Values estimated by a neural network for real and hypothetical materials (not calculations):

- tetragonal Cu6TiO8(101) in I422: ML-r²SCAN E_surf 0.90 J/m²
- orthorhombic ZrTiMo(101) in Imma: ML-r²SCAN E_surf 2.24 J/m²
- triclinic Au33Pd7(001) in P1: ML-r²SCAN E_surf 1.01 J/m²
- orthorhombic Te3Cu(010) in Pmmn: ML-r²SCAN E_surf 0.15 J/m²